Y2ScCuIn3Ge2 in Amm2, No. 38 | ML-r²SCAN | Drude plasma energy ħΩ_p 3.4 eV
La2Pd6Al in R3m | ML-r²SCAN | Drude plasma energy ħΩ_p 3.2 eV
LaZrN2 in R-3m | ML-r2SCAN, from the Fermi surface | ⟨ωp⟩ 5.3 eV
LiSiSn3Rh in P2_1/c, No. 14 | ML-r²SCAN | Drude plasma energy ħΩ_p 3.5 eV
Pr3GaSe2 in I4/mmm | ML-r²SCAN | plasma energy ħω_p (r2SCAN) 2.7 eV
Mg3In27Bi7Sb in Pnma | ML-r²SCAN | Drude plasma energy ħΩ_p 3.7 eV
Mg2Zr2V15Ir2Rh3 in R-3m, No. 166 | ML-r²SCAN | Drude plasma energy ħΩ_p 2.7 eV
Ca3Be2Si3 in Cmcm, No. 63 | ML-r²SCAN | Drude plasma energy ħΩ_p 1.8 eV